Estimated by a model fitted to DFT

{"formula": "alpha-quartz silica", "sg": "P3_221", "case": "Ba on the Si site next to N on the O site", "xc": "estimated HSE06", "pair binding energy (neutral defects, isolated defects minus complex) [eV]": 2.79}
{"formula": "monoclinic hafnia", "sg": "P2_1/c", "case": "Li interstitial next to a Li interstitial", "xc": "ML-estimated HSE06", "pair binding energy ((Li_i-Li_i) (q = 0) from Li_i (q = -1) + Li_i (q = +1), isolated defects minus complex) [eV]": 0.75}